At the ML-r2SCAN meta-GGA level, the (011) surface of ZrFe2Si2 [Pbcm] shows a mean of the two principal surface stresses (tension positive) of 1.28 N/m.

According to ML-r2SCAN meta-GGA, the (11-1) surface of Mg2Ge2SbP3 [C2] has a mean of the two principal surface stresses (tension positive) of 0.89 N/m.

According to ML-r2SCAN+rVV10, Nd2Bi3(0 0 1) [Immm] has a mean of the two principal surface stresses (tension positive) of 0.29 N/m.

At the ML-r2SCAN meta-GGA level, Ti2SnSi3(0 1 0) [Pmmn] shows a mean of the two principal surface stresses (tension positive) of 2.08 N/m.